Sr6Y2Ga4O15 (space group C2), H replacing O (HO), defect formation energy minimized over growth conditions
functional: ML-r²SCAN with HSE06 band edges
remark: further charges may be stable
energy of formation for net charge +1 with the electron chemical potential at the VBM: -2.06 eV

Sr2YSbO6 (space group P2_1/c), vanadium replacing Sr, defect formation energy minimized over growth conditions
functional: ML-r²SCAN with HSE06 band edges
remark: further charges may be stable
energy of formation for net charge +1 with the electron chemical potential at the VBM: -1.26 eV

Zn2MoO4(TeO3) (space group P2_1), F replacing Te (FTe), defect formation energy minimized over growth conditions
functional: ML-r²SCAN with HSE06 band edges
remark: further charges may be stable
energy of formation for net charge +1 with the electron chemical potential at the VBM: 2.11 eV

Ba6ZrO8 (space group Fm-3m), Ba vacancy, in the growth that favours it most
functional: ML-r²SCAN with HSE06 band edges
remark: further charges may be stable
energy of formation for net charge +1 with the electron chemical potential at the VBM: 2.47 eV

Cu2TiSe3 (space group C2/m), H in an interstitial position (H_i), defect formation energy minimized over growth conditions
functional: ML-r²SCAN with HSE06 band edges
remark: further charges may be stable
energy of formation for net charge +1 with the electron chemical potential at the VBM: 1.17 eV

silver bifluoride (space group I4/mcm), F monovacancy (VF), defect formation energy minimized over growth conditions
functional: ML-r²SCAN with HSE06 band edges
remark: further charges may be stable
energy of formation for net charge +1 with the electron chemical potential at the VBM: -0.39 eV

gallium selenide (space group P-6m2), Cl replacing Se (ClSe), defect formation energy minimized over growth conditions
functional: ML-r²SCAN+rVV10 with HSE06 band edges
remark: further charges may be stable
energy of formation for net charge +1 with the electron chemical potential at the VBM: 0.32 eV

ZrPb2O6 (space group C2/c), Pb-on-Zr antisite (PbZr), defect formation energy minimized over growth conditions
functional: ML-r²SCAN with HSE06 band edges
remark: further charges may be stable
energy of formation for net charge +1 with the electron chemical potential at the VBM: 0.36 eV

scandium oxide (space group Ia-3), F replacing O (FO), defect formation energy minimized over growth conditions
functional: ML-r²SCAN with HSE06 band edges
remark: further charges may be stable
energy of formation for net charge +1 with the electron chemical potential at the VBM: -4.42 eV

HgCd2S2Se (space group Cmc21), Hg vacancy, in the growth that favours it most
functional: ML-r²SCAN+rVV10 with HSE06 band edges
remark: further charges may be stable
energy of formation for net charge +1 with the electron chemical potential at the VBM: 1.83 eV

YBO2Se (space group Cmc2_1), F replacing O (FO), defect formation energy minimized over growth conditions
functional: ML-r²SCAN with HSE06 band edges
remark: further charges may be stable
energy of formation for net charge +1 with the electron chemical potential at the VBM: -0.30 eV

Mg2HgCdS4 (space group I-42m), Al replacing Hg (AlHg), defect formation energy minimized over growth conditions
functional: ML-r²SCAN with HSE06 band edges
remark: further charges may be stable
energy of formation for net charge +1 with the electron chemical potential at the VBM: -1.53 eV

ordered BeTe0.5Se0.5 (space group I-42d), I replacing Te (ITe), defect formation energy minimized over growth conditions
functional: ML-r²SCAN with HSE06 band edges
remark: further charges may be stable
energy of formation for net charge +1 with the electron chemical potential at the VBM: -0.22 eV

CeO2 (space group Fm-3m), Fe on Ce's site, in the growth that favours it most
functional: ML-r²SCAN with HSE06 band edges
remark: further charges may be stable
energy of formation for net charge +1 with the electron chemical potential at the VBM: 2.01 eV

Mg2BeCdS4 (space group I-42m), In replacing Cd (InCd), defect formation energy minimized over growth conditions
functional: ML-r²SCAN with HSE06 band edges
remark: further charges may be stable
energy of formation for net charge +1 with the electron chemical potential at the VBM: -2.03 eV

Rb5CaNb12Br37 (space group Pmma), S on Br's site, in the growth that favours it most
functional: ML-r²SCAN+rVV10 with HSE06 band edges
remark: further charges may be stable
energy of formation for net charge +1 with the electron chemical potential at the VBM: 0.57 eV

Ba3As14 (space group P2_1/c), Se replacing As (SeAs), defect formation energy minimized over growth conditions
functional: ML-r²SCAN+rVV10 with HSE06 band edges
remark: further charges may be stable
energy of formation for net charge +1 with the electron chemical potential at the VBM: 0.57 eV

MgZnO2 (space group Pmc21), F on O's site, in the growth that favours it most
functional: ML-r²SCAN with HSE06 band edges
remark: further charges may be stable
energy of formation for net charge +1 with the electron chemical potential at the VBM: -2.23 eV

Zn3SeS2 (space group Cc), Se monovacancy (VSe), defect formation energy minimized over growth conditions
functional: ML-r²SCAN with HSE06 band edges
remark: further charges may be stable
energy of formation for net charge +1 with the electron chemical potential at the VBM: 1.10 eV

KTlO2 (space group R-3m), Pb replacing Tl (PbTl), defect formation energy minimized over growth conditions
functional: ML-r²SCAN with HSE06 band edges
remark: further charges may be stable
energy of formation for net charge +1 with the electron chemical potential at the VBM: -1.66 eV

distrontium silicide (space group Pnma), C replacing Si (CSi), defect formation energy minimized over growth conditions
functional: ML-r²SCAN with HSE06 band edges
remark: further charges may be stable
energy of formation for net charge +1 with the electron chemical potential at the VBM: 1.67 eV

Zn5O4S (space group Immm), Al replacing Zn (AlZn), defect formation energy minimized over growth conditions
functional: ML-r²SCAN with HSE06 band edges
remark: further charges may be stable
energy of formation for net charge +1 with the electron chemical potential at the VBM: -1.38 eV

BiAl2S4 (space group P4/nnc), F replacing S (FS), defect formation energy minimized over growth conditions
functional: ML-r²SCAN with HSE06 band edges
remark: further charges may be stable
energy of formation for net charge +1 with the electron chemical potential at the VBM: -0.51 eV

MgB2C2 (space group Cmce), H in an interstitial position (H_i), defect formation energy minimized over growth conditions
functional: ML-r²SCAN with HSE06 band edges
remark: further charges may be stable
energy of formation for net charge +1 with the electron chemical potential at the VBM: 0.52 eV

Mg2ZnO3 (space group P-3m1), N replacing O (NO), defect formation energy minimized over growth conditions
functional: ML-r²SCAN with HSE06 band edges
remark: further charges may be stable
energy of formation for net charge +1 with the electron chemical potential at the VBM: 1.74 eV

Bi2Te2S (space group Pnma), Te-on-Bi antisite (TeBi), defect formation energy minimized over growth conditions
functional: ML-r²SCAN+rVV10 with HSE06 band edges
remark: further charges may be stable
energy of formation for net charge +1 with the electron chemical potential at the VBM: 0.05 eV

SrMg5As4 (space group P-3m1), Al replacing Mg (AlMg), defect formation energy minimized over growth conditions
functional: ML-r²SCAN with HSE06 band edges
remark: further charges may be stable
energy of formation for net charge +1 with the electron chemical potential at the VBM: -0.75 eV

AgNi2PS4 (space group Pmn2_1), H in an interstitial position (H_i), defect formation energy minimized over growth conditions
functional: ML-r²SCAN with HSE06 band edges
remark: further charges may be stable
energy of formation for net charge +1 with the electron chemical potential at the VBM: 0.64 eV

KRbAgAs (space group Cmcm), H in an interstitial position (H_i), defect formation energy minimized over growth conditions
functional: ML-r²SCAN with HSE06 band edges
remark: further charges may be stable
energy of formation for net charge +1 with the electron chemical potential at the VBM: 0.53 eV

Ga4AsP3 (space group P-43m), P vacancy, in the growth that favours it most
functional: ML-r²SCAN+rVV10 with HSE06 band edges
remark: further charges may be stable
energy of formation for net charge +1 with the electron chemical potential at the VBM: 1.88 eV

InGeSe (space group R-3m), N replacing Se (NSe), defect formation energy minimized over growth conditions
functional: ML-r²SCAN+rVV10 with HSE06 band edges
remark: further charges may be stable
energy of formation for net charge +1 with the electron chemical potential at the VBM: 3.13 eV

Ag2CdSiS4 (space group Pc), Ag vacancy, in the growth that favours it most
functional: ML-r²SCAN with HSE06 band edges
remark: further charges may be stable
energy of formation for net charge +1 with the electron chemical potential at the VBM: 1.28 eV